Surrogate-model predictions

{"compound": "3C-SiC", "system": "V_{C}-mediated Mg_{C} diffusion, charge state -4", "method": "surrogate r²SCAN", "migration barrier [eV]": 4.57}
{"compound": "wurtzite GaN", "system": "nearest-neighbor Fe_{Ga}–Sr_{Ga} pair", "method": "ML-predicted HSE06", "remark": "shallow levels aren't counted", "charge-state transition level (+/0) referenced to the VBM [eV]": 0.23}
{"compound": "HfSiO₄", "space_group": "I4₁/amd", "system": "nearest-neighbor Ag_{Si}–Y_{Hf} pair", "method": "ML-predicted HSE06", "remark": "shallow levels aren't counted", "charge-state transition level (-/2-) referenced to the VBM [eV]": 1.64}
{"compound": "zinc-blende ZnTe", "system": "cobalt interstitial migration, charge state +1", "method": "ML-HSE06", "migration barrier [eV]": 0.5}
{"compound": "ordered ferroelectric Hf₀.₅Zr₀.₅O₂", "system": "calcium interstitial migration, charge state +2", "method": "ML-r²SCAN", "migration barrier [eV]": 2.1}
{"compound": "diamond (C)", "system": "nearest-neighbor In_{C}–Fᵢ pair", "method": "estimated HSE06", "E_bind (EF = Ev + Eg/2, positive means attraction) [eV]": -0.07}
{"compound": "polar orthorhombic HfO₂", "space_group": "Pca2₁", "system": "nearest-neighbor Li_{Hf}–Y_{Hf} pair", "method": "ML-estimated HSE06", "E_bind (Li_{Hf} (q = -1) + Y_{Hf} (q = -1) ⇌ (Li_{Hf}-Y_{Hf}) (q = -2), positive means attraction) [eV]": 0.36}
{"compound": "β-Si₃N₄", "system": "nearest-neighbor Li_{Si}–O_{N} pair", "method": "ML-HSE06", "E_bind (Li_{Si} (q = -1) + O_{N} (q = +1) ⇌ (Li_{Si}-O_{N}) (q = 0), positive means attraction) [eV]": 2.21}
{"compound": "alpha-Al2O3", "space_group": "R-3c", "system": "Li on Al's site next to interstitial Li", "method": "ML-estimated HSE06", "E_bind (Li_{Al} (q = 0) + Liᵢ (q = +1) ⇌ (Li_{Al}-Liᵢ) (q = +1), positive means attraction) [eV]": 0.79}
{"compound": "ordered zinc-blende In₀.₅Ga₀.₅As", "system": "manganese interstitial migration, charge state +1", "method": "ML-estimated r²SCAN", "migration barrier [eV]": 0.43}
{"compound": "zinc-blende CdTe", "system": "nearest-neighbor C_{Cd}–Clᵢ pair", "method": "ML-predicted HSE06", "E_bind (neutral pair from neutral constituents, positive means attraction) [eV]": 0.98}
{"compound": "wurtzite AlN", "space_group": "P63mc", "system": "Cl on N's site next to P on N's site", "method": "estimated HSE06", "E_bind (Cl_{N} (q = +2) + P_{N} (q = +1) ⇌ (Cl_{N}-P_{N}) (q = +3), positive means attraction) [eV]": -0.74}
{"compound": "zinc-blende InP", "space_group": "F-43m", "system": "Nb on In's site next to a vacancy of P", "method": "ML-predicted HSE06", "E_bind (Nb_{In} (q = +1) + V_{P} (q = -1) ⇌ (Nb_{In}-V_{P}) (q = 0), positive means attraction) [eV]": 0.97}
{"compound": "h-BN", "space_group": "P6₃/mmc", "system": "nearest-neighbor Nb_{B}–Coᵢ pair", "method": "ML-estimated HSE06", "E_bind (Nb_{B} (q = +1) + Coᵢ (q = +1) ⇌ (Nb_{B}-Coᵢ) (q = +2), positive means attraction) [eV]": -0.13}
{"compound": "zinc-blende GaP", "system": "V_{Ga}-mediated Nb_{Ga} diffusion, charge state -1", "method": "estimated r²SCAN", "migration barrier [eV]": 2.18}
{"compound": "cubic In₂O₃", "system": "nearest-neighbor Ca_{In}–Na_{In} pair", "method": "estimated HSE06", "remark": "shallow levels aren't counted", "charge-state transition level (+/0) referenced to the VBM [eV]": 0.41}
{"compound": "wurtzite ZnO", "space_group": "P6₃mc", "system": "nearest-neighbor Zn_{O}–Feᵢ pair", "method": "ML-HSE06", "E_bind (Zn_{O} (q = 0) + Feᵢ (q = 0) ⇌ (Zn_{O}-Feᵢ) (q = 0), positive means attraction) [eV]": 1.07}
{"compound": "monoclinic ZrO2", "space_group": "P21/c", "system": "Al on Zr's site next to interstitial Be", "method": "surrogate HSE06", "E_bind (Al_{Zr} (q = 0) + Beᵢ (q = +2) ⇌ (Al_{Zr}-Beᵢ) (q = +2), positive means attraction) [eV]": 0.76}
{"compound": "Si-I", "system": "nearest-neighbor Ag_{Si}–Cᵢ pair", "method": "ML-predicted HSE06", "E_bind (Ag_{Si} (q = -1) + Cᵢ (q = 0) ⇌ (Ag_{Si}-Cᵢ) (q = -1), positive means attraction) [eV]": 1.6}
{"compound": "2H-MoS₂", "space_group": "P6₃/mmc", "system": "sulfur monovacancy paired with the vanadium interstitial", "method": "ML-predicted HSE06", "remark": "shallow levels aren't counted", "charge-state transition level (0/-) referenced to the VBM [eV]": 1.4}
{"compound": "zinc-blende GaAs", "space_group": "F-43m", "system": "F on As's site next to F on As's site", "method": "surrogate HSE06", "remark": "shallow levels aren't counted", "charge-state transition level (2+/0) referenced to the VBM [eV]": 0.65}
{"compound": "2H-WSe₂", "system": "nearest-neighbor B_{W}–Coᵢ pair", "method": "ML-estimated HSE06", "E_bind (B_{W} (q = -2) + Coᵢ (q = +1) ⇌ (B_{W}-Coᵢ) (q = -1), positive means attraction) [eV]": 1.22}
{"compound": "β-Ga₂O₃", "space_group": "C2/m", "system": "nearest-neighbor As_{Ga}–Cᵢ pair", "method": "surrogate HSE06", "remark": "shallow levels aren't counted", "charge-state transition level (3+/2+) referenced to the VBM [eV]": 1.87}
{"compound": "alpha-quartz SiO₂", "space_group": "P3₂21", "system": "nearest-neighbor Ba_{Si}–Li_{Si} pair", "method": "ML-estimated HSE06", "remark": "shallow levels aren't counted", "charge-state transition level (3-/5-) referenced to the VBM [eV]": 5.55}
{"compound": "diamond-cubic Ge", "system": "nearest-neighbor Te_{Ge}–Nᵢ pair", "method": "surrogate HSE06", "E_bind (EF = Ev + Eg/2, positive means attraction) [eV]": 0.92}
{"compound": "cubic Sc2O3", "space_group": "Ia-3", "system": "Ca on Sc's site next to a vacancy of O", "method": "ML-predicted HSE06", "E_bind (n-type limit, EF = Ec, positive means attraction) [eV]": -0.24}